At the ML-DFT-HSE06 level, a (111)-oriented surface of monoclinic magnesium tungstate (space group P2/c, no. 13) (from the bulk band edges) shows an ionization energy of 8.88 eV.